According to ML-HSE06+SOC, a Ga0.625In0.375As/aluminum arsenide heterostructure, pseudomorphic on AlP(110) (remark: this method failed a lab check) has a conduction band discontinuity ΔEc (positive if higher in AlAs) of 0.04 eV. At the ML-r2SCAN+rVV10 level, a-Mg12Si26Te62 (at.%) (remark: a learned potential made the glass) shows a gravimetric density of 4.34 g/cc. According to ML-r2SCAN+rVV10, amorphous Hf46Zr36Nb12Si6 oxide (remark: a learned potential made the glass) has a gravimetric density of 7.00 g/cc. According to ML-r2SCAN with HSE06 band edges, the Ti2AlN/zinc oxide (10-10) metal-semiconductor junction (remark: this method failed a lab check) has an electron barrier height of -0.28 eV. At the ML-r2SCAN with HSE06 band edges level, a Sm-for-Ca substitution (SmCa) in CaBi2Ta2Se9 (Cmc21, #36) (under the most favorable growth conditions for the defect) (remark: further charges may be stable) shows a defect formation energy at mid-gap of -0.13 eV. At the ML-r2SCAN level, NaSb3F10 (P63, #173) (remark: without LO-TO splitting) shows a top zone-centre optical mode of 593 1/cm. At the ML-r2SCAN level, Y3SnSe2 (C2/m, #12) shows a modulus of elasticity in shear of 42.8 GPa. At the ML-HSE06+SOC level, a Cd0.125Zn0.875S/Sn0.09375Si0.90625 heterostructure, pseudomorphic on ZnS0.875Se0.125(001) (remark: this method failed a lab check) shows a conduction band discontinuity ΔEc (positive if higher in Si0.90625Sn0.09375) of -0.50 eV. At the ML-r2SCAN level, Sc3PdB7 (Cmcm, #63) shows an E_f of -0.75 eV per atom. According to ML-r2SCAN+rVV10, LiTiCoGe (F-43m, #216) (temperature: 300) has an average lattice thermal conductivity κL at room temperature without isotope scattering (Boltzmann transport equation, r2SCAN) of 25.6 W/(m·K). According to ML-r2SCAN+rVV10, Mn2CsS3 (Pm, #6) has an estimated bandgap energy of 0.26 eV. According to ML-r2SCAN, Pd3Sn on Ge(111) has an areal energy density of the interface of 0.18 J/m². According to ML-HSE06, AgGaSnS4 (Imma) has an estimated bandgap energy of 1.23 eV. According to ML-r2SCAN+rVV10, Ba7HfS5 (Cmcm) has an estimated bandgap energy of 0.00 eV. According to an ML model of a learned potential, a-Ga7Ge7Se86 (at.%) has a specific mass of 4.14 g/cc. According to ML-RPBE, the (011) face of orthorhombic strontium hafnium oxide (Pnma, #62) has a RPBE adsorption energy of NH2 of 0.88 eV.